Estimates for ideal, clean interfaces

When orthorhombic Sr2PdO3(001) on a cubic CdS(110) substrate is calculated with surrogate r2SCAN+rVV10, the separation work is 0.73 J/m2.
When orthorhombic Ca2Si(011) on a rhombohedral Ba2NF(0001) substrate is calculated with surrogate r2SCAN+rVV10, the separation work is 0.8 J/m2.
When P4/nmm LaCuOS(102) on Cmc21 Ca3Ti2O7(100) is calculated with surrogate r2SCAN+rVV10, the separation work is 1.15 J/m2.
We ran surrogate r2SCAN+rVV10 on tetragonal CuGaS2(101) on a tetragonal Pb2ZrTiO6(100) [perovskite (110)] substrate and found that its separation work is 0.95 J/m2.
When Pnma HfSi(210) on I4/mmm TiGa3(112) is calculated with surrogate r2SCAN+rVV10, the separation work is 2.77 J/m2.
We ran surrogate r2SCAN+rVV10 on TiSi2(111) [Fddd] on an orthorhombic Y4C5(100) substrate and found that its separation work is 1.59 J/m2.
When Pm-3m BaMoO3(100) on Fm-3m AgCl(100) is calculated with surrogate r2SCAN+rVV10 (remark: this method failed a lab check: work of separation), the separation work is 1.25 J/m2.
We ran surrogate r2SCAN+rVV10 on ε-Cu15Si4(110) on a tetragonal Co2B(101) substrate and found that its separation work is 3.93 J/m2.